Machine-learning estimates, not calculations

- Si, Be interstitial defect next to a substitutional Ge impurity: surrogate HSE (remark: shallow levels aren't counted) (2+/0) thermodynamic transition level above the valence band edge 0.49 eV
- InGaZnO4 [No. 10], Mg substitutional on Zn next to a Ca substitutional on Zn, an ordered alloy: surrogate HSE (remark: shallow levels aren't counted) (+/0) thermodynamic transition level above the valence band edge 0.07 eV